Machine-learning estimates, not calculations

{"compound": "Fm-3m Rh(100) on P21/c LaTaO4(100)", "method": "ML-estimated r2SCAN+rVV10", "remark": "this method failed a lab check: work of separation", "work per unit area to separate the interface into two free surfaces [J m⁻²]": 1.4}
{"compound": "Pm-3m YPt3(100) on Pbam Ru5Si3(100)", "method": "ML-estimated r2SCAN+rVV10", "work per unit area to separate the interface into two free surfaces [J m⁻²]": 4.2}